Estimates, from a fitted model

For each compound: ML-estimated band gap [eV]; ML-estimated incompressibility [GPa]
BaCu2Ge0.34Sn0.66Se4 | 1.60 44.8
Pb0.2Cd0.8S | 2.04 56
SrLi2SiSe4 | 3.29 38.8
TbP3Zn3 (P63/mmc) | 0.75 74
PdZn2SiP4 | 1.17 97
Ge0.01Sn0.99Se | 0.88 33.0
Al2SiTe3 | 1.87 24.9
In0.9Sc0.1GaO3 | 3.83 191
VZn1.96Ni0.04BiO6 | 2.35 79
AsPPt0.2Al0.8 | 1.03 92
ClLuMoO4 | 3.43 64
Na2PSe3 (#150) | 2.64 23.0
LiFe0.7Co0.3P2O7 | 2.46 71
Ho2Se3 | 2.01 60
La0.75Al1.25O3 | 5.74 154
K0.75Cs0.25BiSe2 | 0.92 33.2